Estimated by a model fitted to DFT

- Cmcm CrB(111) on R32 Ni3S2(10-11): ML-estimated r²SCAN+rVV10 ideal work of separation (W_sep) 2.3 J/m^2
- P63/m Ti3Se4(11-20) on Pm-3m Ni3Si(100): ML-estimated r²SCAN+rVV10 ideal work of separation (W_sep) 2.1 J/m^2
- body-centered cubic Mo (110)/NaCl-type NdTe (100) junction: ML-estimated r²SCAN+rVV10 ideal work of separation (W_sep) 2.2 J/m^2
- face-centered cubic Pd (110)/tetragonal ZrH2 (112) junction: ML-estimated r²SCAN+rVV10 ideal work of separation (W_sep) 3.8 J/m^2